A fitted model's guesses for real and hypothetical materials.

Compound; Symmetry; Theory; Bulk modulus [GPa]
H5 N1 O7 Se2 V1; P2_1/m; ML-r2SCAN+U; 33.7